Estimates, from a fitted model

For each compound: ML-estimated band-gap energy [eV]; ML-estimated formation enthalpy [eV/at.]; ML-estimated characteristic Debye temperature [K]
Sn(BH3)2Cl2 is 4.95 -0.37 204
CuGa0.91In0.09S2 is 2.34 -0.73 341
CsK2Y2SbAs2 is 0.90 -0.95 181
Mg2As1.6V0.4C7 is 2.14 0.13 437
Pb0.9Ba0.1PS3 (P21/c) is 2.63 -0.57 196
Cs2KReF7 is 3.13 -2.79 208
BaHo2Se4 is 2.20 -2.22 224
Ca2SiSb2Se2S5 is 2.05 -1.05 239
Cu3NbS3.81Se0.19 is 2.54 -0.71 289
RbLu(SeO4)2 (P2/c, #13) is 4.64 -1.76 267
CsTa0.02NbP1.98O8 is 3.86 -2.65 314
Cd0.6Te0.7Al0.4P0.3 is 1.98 -0.54 209
Y(CuO)3 is 2.30 -1.77 317
Ba1.7111Pb0.0529H2.529I is 2.73 -1.08 193
BaCdFe2S5 is 0.87 -1.04 245
RbVC0.3Se1.7O7 is 2.74 -1.63 282
BaCuSb is 0.81 -0.75 250
Hg3Dy2(OCl4)2 is 3.59 -1.74 150
La2NiSe4 is 0.91 -1.69 239
Na2CoGe2Se6 is 1.77 -0.64 181
RbI0.98Br0.02O3 is 3.91 -1.04 211
GeSeO5 (P-1, #2) is 4.40 -1.19 416
Na2CdGeS4 is 2.93 -0.95 236
AgCd2ErS4 is 2.10 -1.11 212